Properties predicted by machine learning for known or invented materials (not first-principles results)

- InAs(001)/Bi interface: ML-r2SCAN interfacial energy γ 0.54 J/m^2
- VGe2 on GaP(001): ML-r2SCAN interfacial energy γ 1.08 J/m^2
- ZnO(0001)/YS interface: ML-r2SCAN interfacial energy γ -2.99 J/m^2
- Si(111)/VPt interface, with Ge segregated at the interface: ML-r2SCAN interfacial energy γ 0.19 J/m^2